Surrogate-model predictions

compound	method	interface separation energy [J m-2]
film of RbAgO(110) on TiS2(0001)	ML-estimated r2SCAN+rVV10	0.51